Machine-learning estimates, not calculations

Task: estimate the surrogate HSE06 result for a complex of an interstitial Mn atom and substitutional Mg on the Al site at nearest-neighbour separation in rhombohedral LaAlO3.
Answer: stabilization energy of the pair in Mg_Al(-1) + Mn_i(+2) → Mg_Al–Mn_i(+1) 0.66 eV

Q: What does ML-HSE06 give for B on Hf's site next to Si on Hf's site in monoclinic HfO2?
A: The complex binding energy, B_Hf(0) + Si_Hf(0) → B_Hf–Si_Hf(0) is 1.04 eV.

Task: estimate the surrogate HSE06 result for S on the C sublattice paired with Pd substituting for C at nearest-neighbour distance in 3C-SiC.
Answer: pair binding energy (Pd_C(-1) + S_C(+2) → Pd_C–S_C(+1)) 0.81 eV

Q: What does estimated HSE06 give for Se occupying one S site directly beside Ag substituting for Zn in zinc-blende ZnS?
A: The binding energy (positive if they attract) (Ag_Zn(0) + Se_S(0) → Ag_Zn–Se_S(0)) is 0.39 eV.

Q: What does ML-estimated HSE06 give for Mn on Al's site next to O on N's site in w-AlN?
A: The energy gain upon Mn_Al(+1) + O_N(+1) → Mn_Al–O_N(+2) is -0.46 eV.

Q: What does surrogate HSE06 give for the nearest-neighbour pair of Li substituting for Si and Mg at a site normally held by Si in α-quartz SiO2?
A: The binding energy when E_F lies at mid-gap is 0.47 eV.

Q: What does ML-HSE06 give for B on Si's site next to Y on Si's site in Si2N2O in Cmc21?
A: The binding energy (positive if they attract) (B_Si(-1) + Y_Si(0) → B_Si–Y_Si(-1)) is 1.02 eV.

Task: estimate the ML-HSE06 result for Nb on La's site next to interstitial H in hexagonal La2O3 in P-3m1.
Answer: complex binding energy, Nb_La(-2) + H_i(-1) → Nb_La–H_i(-3) 0.14 eV

Task: estimate the ML-HSE06 result for an interstitial Be atom and an interstitial K atom on neighbouring sites in diamond.
Answer: binding energy (positive if they attract) (Fermi level at the conduction band's bottom) 1.11 eV

Q: What does surrogate HSE06 give for Ca on Si's site next to Mg on Si's site in β-Si3N4?
A: The binding energy when E_F lies at mid-gap is -1.67 eV.

Q: What does surrogate HSE06 give for indium at a zirconium site paired with an yttrium atom occupying a zirconium site in zircon (ZrSiO4)?
A: The neutral binding energy is 0.4 eV.

Q: What does surrogate HSE06 give for the Cl_i-F_i pair in zinc-blende CdTe in F-43m?
A: The Fermi-level-dependent binding energy at the valence band's top is 0.25 eV.